However they are worded, all statements below give machine-learned estimates of the named method's results, not calculations or measurements. Some random noise has been added.

This section concerns interstitial vanadium where Sb meets SiGe(110) (remark: an idealized interface), whose segregation energy (minimum dopant energy over interface sites minus its energy within the semiconductor) in surrogate r²SCAN is -0.3 eV.
Surrogate HSE | a pair made of germanium-site phosphorus and germanium-site lithium in zinc-blende SiGe (F-43m, #216, ordered alloy) | binding energy (positive if they attract) (between neutral defects) | 1.5 eV
Surrogate r²SCAN work of separation (relaxed, with the impurity staying on whichever surface gives the lower energy) for HfSiO$_4$(100) coated with Cu(111), with Ti at 0.36 monolayer coverage at the boundary (remark: not checked against measurements): 1.43 J/m^2.
For the In(101)/N-ended tungsten carbide-structured TaN(0001) interface with 7.5 atoms/nm² of N (remark: not checked against measurements), the surrogate r²SCAN relaxed film-substrate work of separation is about 1.05 J/m^2.
Surrogate HSE predicts the E$_b$ for neutral pair from neutral constituents (isolated defects minus complex) for a P–Cl defect pair (P$_\text{Ge}$–Cl$_\text{i}$) in Ge to be about 0.3 eV.
System: a nearest-neighbor Ta_i–C_Ga pair in wurtzite gallium(III) nitride (P6_3mc); functional: surrogate HSE; E_bind (neutral defects, > 0 is attractive): 5.5 eV.
The surrogate r²SCAN segregation energy (best interface site versus semiconductor bulk, negative values favour pile-up) for a single Al interstitial at the plane of contact between La$_2$Ni$_3$ and Ge(110) (remark: an idealized interface) is -3.1 eV.
In surrogate HSE, the binding energy (positive if they attract) (between neutral defects) associated with a complex of an interstitial N atom and Zr substituting for Zn (N_i–Zr_Zn) in zinc telluride is 4.01 eV.
